{"compound": "solid solution of bromine in titanium at a temperature of 800 K", "method": "ML-r2SCAN", "free energy of segregation to grain boundaries [eV]": -0.53}
{"compound": "solid solution of manganese in copper at a temperature of 700 K", "method": "ML-r2SCAN", "free energy of segregation to grain boundaries [eV]": -0.23}
{"compound": "Ni in Mo at 900 K", "method": "ML-r2SCAN", "free energy of segregation to grain boundaries [eV]": -1.18}
{"compound": "solid solution of gold in aluminum at a temperature of 700 K", "method": "ML-r2SCAN", "free energy of segregation to grain boundaries [eV]": -0.44}